1. VSc3O6 (space group R-3): ML-r2SCAN+U ωLO,max at Γ 713 1/cm
2. AgGa6AlTeSe16 (space group P-4), at 300 K: ML-r2SCAN+rVV10 phonon thermal diffusivity Dph 0.81 mm²/s
3. Cd2Tm (space group P6/mmm): ML-r2SCAN meta-GGA lightness (L*) 76.3
4. ScAu3Ag (space group P-1): ML-r2SCAN meta-GGA cohesive energy with SOC 4.04 eV/atom
5. Ba2KIO6 (space group Fm-3m): ML-r2SCAN meta-GGA optical polarizability 16.8 Å³ per formula unit
6. Ba2HoAsO6 (space group C2/m), at 300 K: ML-r2SCAN meta-GGA phonon thermal diffusivity Dph 1.64 mm²/s
7. Na2CsEuF6 (space group P-1): ML-r2SCAN meta-GGA valence-band separation Ev1 − Ev2 within the VBM spin channel 0.006 eV
8. Pd2Zr3La3Ca2F29 (space group P21/m): ML-r2SCAN meta-GGA longitudinal wave speed cL 4.71 km s⁻¹
9. PaO(PO4) (space group C2/c): ML-r2SCAN+U shifted to the HSE06 gap Δn (long-wavelength limit) 0.104
10. CoCu6F12 (space group R-3): ML-r2SCAN meta-GGA phonon free energy at 1000 K -323 meV per atom
11. NbLiS3 (space group Cmcm): ML-r2SCAN meta-GGA zero-point energy 44.9 meV per atom
12. RhHf3 (space group Cmcm): ML-r2SCAN meta-GGA total magnetic moment per atom 0.001 μB per atom